Surrogate-model predictions

ML-predicted HSE06 gives strontium substituting for aluminum next to fluorine substituting for oxygen (Sr_Al–F_O) in rhombohedral LaAlO3 [R-3c, No. 167] an association energy (positive means attraction) for Fermi level in the middle of the gap of 0.56 eV. ML-HSE06 predicts that an interstitial nitrogen atom next to beryllium substituting for gallium (N_i–Be_Ga) in GaSb-I (remark: shallow levels aren't counted) has a (−2/0) defect level above the top of the valence band of 0.52 eV. ML-r2SCAN gives Zr migration by the interstitial mechanism in Si3N4 [P63/m] (β-phase, charge +1) a migration barrier of 1 eV. ML-estimated HSE06 gives phosphorus on a lattice site next to beryllium on a lattice site (P_Ge–Be_Ge) in α-Ge an association energy (positive means attraction) for (Be_Ge-P_Ge)[−1] formed from Be_Ge[−2] + P_Ge[+1] of 0.74 eV.